compound, space group, method, ΔE_f [eV/atom]
Co10Al2B, P-3m1, ML-r2SCAN, -0.10
Y2MgTe4Ge3, P-4m2, ML-r2SCAN, -0.76